# Properties predicted by machine learning for materials that may not exist (not calculations)

## In₀.₉₃₇₅Al₀.₀₆₂₅As₀.₁₈₇₅P₀.₈₁₂₅/indium arsenide heterostructure, (001) orientation, at the in-plane lattice constant of InAs
ML-HSE06 with spin–orbit coupling results
remark: this method failed a lab check
band offset CBM(InAs) − CBM(In₀.₉₃₇₅Al₀.₀₆₂₅As₀.₁₈₇₅P₀.₈₁₂₅): -0.45 eV

## MgSe₀.₀₆₂₅Te₀.₉₃₇₅/indium antimonide heterostructure, (001) orientation, at the in-plane lattice constant of CdTe
ML-HSE06 with spin–orbit coupling results
remark: this method failed a lab check
band offset CBM(InSb) − CBM(MgSe₀.₀₆₂₅Te₀.₉₃₇₅): -1.27 eV

## In₀.₅₆₂₅Al₀.₄₃₇₅As₀.₃₇₅P₀.₆₂₅/Si₀.₇₈₁₂₅Ge₀.₂₁₈₇₅ heterostructure, (110) orientation, at the in-plane lattice constant of ZnSe₀.₅Te₀.₅
ML-HSE06 with spin–orbit coupling results
remark: this method failed a lab check
band offset CBM(Si₀.₇₈₁₂₅Ge₀.₂₁₈₇₅) − CBM(In₀.₅₆₂₅Al₀.₄₃₇₅As₀.₃₇₅P₀.₆₂₅): -0.55 eV

## Al₀.₃₇₅Ga₀.₆₂₅P₀.₆₈₇₅Sb₀.₃₁₂₅/Si₀.₄₆₈₇₅Ge₀.₅₃₁₂₅ heterostructure, (001) orientation, at the in-plane lattice constant of MgS
ML-HSE06 with spin–orbit coupling results
remark: this method failed a lab check
band offset CBM(Si₀.₄₆₈₇₅Ge₀.₅₃₁₂₅) − CBM(Al₀.₃₇₅Ga₀.₆₂₅P₀.₆₈₇₅Sb₀.₃₁₂₅): -0.20 eV

## GaP₀.₃₇₅Sb₀.₆₂₅/GaAs₀.₅₆₂₅P₀.₄₃₇₅ heterostructure, (001) orientation, at the in-plane lattice constant of Al₀.₁₈₇₅Ga₀.₈₁₂₅P
ML-HSE06 with spin–orbit coupling results
remark: this method failed a lab check
band offset CBM(GaAs₀.₅₆₂₅P₀.₄₃₇₅) − CBM(GaP₀.₃₇₅Sb₀.₆₂₅): 0.39 eV

## indium arsenide/Cd₀.₄₃₇₅Mg₀.₅₆₂₅S₀.₅Se₀.₅ heterostructure, (110) orientation, at the in-plane lattice constant of InP
ML-HSE06 with spin–orbit coupling results
remark: this method failed a lab check
band offset CBM(Cd₀.₄₃₇₅Mg₀.₅₆₂₅S₀.₅Se₀.₅) − CBM(InAs): 0.64 eV

## GaAs₀.₁₂₅P₀.₈₇₅/aluminum phosphide heterostructure, (001) orientation, at the in-plane lattice constant of Al₀.₂₅Ga₀.₇₅P
ML-HSE06 with spin–orbit coupling results
remark: this method failed a lab check
band offset CBM(AlP) − CBM(GaAs₀.₁₂₅P₀.₈₇₅): -0.62 eV

## In₀.₁₂₅Ga₀.₈₇₅As/In₀.₃₇₅Al₀.₆₂₅As₀.₅₆₂₅P₀.₄₃₇₅ heterostructure, (001) orientation, at the in-plane lattice constant of GaAs
ML-HSE06 with spin–orbit coupling results
remark: this method failed a lab check
band offset CBM(In₀.₃₇₅Al₀.₆₂₅As₀.₅₆₂₅P₀.₄₃₇₅) − CBM(In₀.₁₂₅Ga₀.₈₇₅As): 0.34 eV

## GaAs₀.₇₅Sb₀.₂₅/AlAs₀.₃₁₂₅P₀.₆₈₇₅ heterostructure, (001) orientation, at the in-plane lattice constant of GaAs
ML-HSE06 with spin–orbit coupling results
remark: this method failed a lab check
band offset CBM(AlAs₀.₃₁₂₅P₀.₆₈₇₅) − CBM(GaAs₀.₇₅Sb₀.₂₅): -0.26 eV

## Al0.625Ga0.375As/GaP0.875Sb0.125 on Zn0.5Mg0.5Se(001)
ML-HSE06 with spin–orbit coupling results
remark: this method failed a lab check
band offset CBM(GaP₀.₈₇₅Sb₀.₁₂₅) − CBM(Al₀.₆₂₅Ga₀.₃₇₅As): -0.25 eV

## magnesium selenide/In₀.₁₂₅Al₀.₇₅Ga₀.₁₂₅As₀.₀₆₂₅P₀.₀₆₂₅Sb₀.₈₇₅ heterostructure, (001) orientation, at the in-plane lattice constant of InP
ML-HSE06 with spin–orbit coupling results
remark: this method failed a lab check
band offset CBM(In₀.₁₂₅Al₀.₇₅Ga₀.₁₂₅As₀.₀₆₂₅P₀.₀₆₂₅Sb₀.₈₇₅) − CBM(MgSe): 0.06 eV

## AlAs₀.₈₇₅P₀.₁₂₅/In₀.₀₆₂₅Al₀.₃₇₅Ga₀.₅₆₂₅As heterostructure, (001) orientation, at the in-plane lattice constant of GaAs
ML-HSE06 with spin–orbit coupling results
remark: this method failed a lab check
band offset CBM(In₀.₀₆₂₅Al₀.₃₇₅Ga₀.₅₆₂₅As) − CBM(AlAs₀.₈₇₅P₀.₁₂₅): 0.22 eV

## cadmium selenide/Al₀.₂₅Ga₀.₇₅As heterostructure, (001) orientation, at the in-plane lattice constant of GaSb
ML-HSE06 with spin–orbit coupling results
remark: this method failed a lab check
band offset CBM(Al₀.₂₅Ga₀.₇₅As) − CBM(CdSe): 0.22 eV

## indium arsenide/In₀.₂₅Al₀.₇₅As₀.₇₅Sb₀.₂₅ heterostructure, (001) orientation, at the in-plane lattice constant of GaSb
ML-HSE06 with spin–orbit coupling results
remark: this method failed a lab check
band offset CBM(In₀.₂₅Al₀.₇₅As₀.₇₅Sb₀.₂₅) − CBM(InAs): 0.99 eV

## aluminum antimonide/In₀.₆₂₅Ga₀.₃₇₅As₀.₅Sb₀.₅ heterostructure, (001) orientation, at the in-plane lattice constant of AlAs₀.₉₃₇₅Sb₀.₀₆₂₅
ML-HSE06 with spin–orbit coupling results
remark: this method failed a lab check
band offset CBM(In₀.₆₂₅Ga₀.₃₇₅As₀.₅Sb₀.₅) − CBM(AlSb): -0.26 eV

## zinc selenide/Al₀.₄₃₇₅Ga₀.₅₆₂₅As heterostructure, (001) orientation, at the in-plane lattice constant of GaAs
ML-HSE06 with spin–orbit coupling results
remark: this method failed a lab check
band offset CBM(Al₀.₄₃₇₅Ga₀.₅₆₂₅As) − CBM(ZnSe): 0.34 eV

## In₀.₅Ga₀.₅As₀.₇₅P₀.₂₅/Cd₀.₈₁₂₅Mg₀.₁₈₇₅S heterostructure, (001) orientation, at the in-plane lattice constant of InP
ML-HSE06 with spin–orbit coupling results
remark: this method failed a lab check
band offset CBM(Cd₀.₈₁₂₅Mg₀.₁₈₇₅S) − CBM(In₀.₅Ga₀.₅As₀.₇₅P₀.₂₅): 0.13 eV

## Al0.5625Ga0.4375As0.4375P0.5625/Al0.9375Ga0.0625As on InP(001)
ML-HSE06 with spin–orbit coupling results
remark: this method failed a lab check
band offset CBM(Al₀.₉₃₇₅Ga₀.₀₆₂₅As) − CBM(Al₀.₅₆₂₅Ga₀.₄₃₇₅As₀.₄₃₇₅P₀.₅₆₂₅): 0.14 eV

## In0.1875Al0.0625Ga0.75As/GaAs on Ge(110)
ML-HSE06 with spin–orbit coupling results
remark: this method failed a lab check
band offset CBM(GaAs) − CBM(In₀.₁₈₇₅Al₀.₀₆₂₅Ga₀.₇₅As): 0.08 eV

## In₀.₁₂₅Al₀.₈₇₅P/Al₀.₂₅Ga₀.₇₅P heterostructure, (001) orientation, at the in-plane lattice constant of ZnSe
ML-HSE06 with spin–orbit coupling results
remark: this method failed a lab check
band offset CBM(Al₀.₂₅Ga₀.₇₅P) − CBM(In₀.₁₂₅Al₀.₈₇₅P): 0.18 eV

## aluminum arsenide/In₀.₁₈₇₅Al₀.₃₁₂₅Ga₀.₅P heterostructure, (001) orientation, at the in-plane lattice constant of GaAs
ML-HSE06 with spin–orbit coupling results
remark: this method failed a lab check
band offset CBM(In₀.₁₈₇₅Al₀.₃₁₂₅Ga₀.₅P) − CBM(AlAs): -0.03 eV

## Hg0.3125Cd0.6875S/In0.25Al0.4375Ga0.3125As0.25P0.3125Sb0.4375 on InP(110)
ML-HSE06 with spin–orbit coupling results
remark: this method failed a lab check
band offset CBM(In₀.₂₅Al₀.₄₃₇₅Ga₀.₃₁₂₅As₀.₂₅P₀.₃₁₂₅Sb₀.₄₃₇₅) − CBM(Hg₀.₃₁₂₅Cd₀.₆₈₇₅S): 1.12 eV

## Si₀.₅₆₂₅Ge₀.₄₃₇₅/germanium heterostructure, (001) orientation, at the in-plane lattice constant of Si₀.₇₅Ge₀.₂₅
ML-HSE06 with spin–orbit coupling results
remark: this method failed a lab check
band offset CBM(Ge) − CBM(Si₀.₅₆₂₅Ge₀.₄₃₇₅): 0.24 eV

## In0.25Ga0.75N/In0.25Al0.375Ga0.375N on GaN(0001)
ML-HSE06 with spin–orbit coupling results
remark: this method failed a lab check
band offset CBM(In₀.₂₅Al₀.₃₇₅Ga₀.₃₇₅N) − CBM(In₀.₂₅Ga₀.₇₅N): 0.42 eV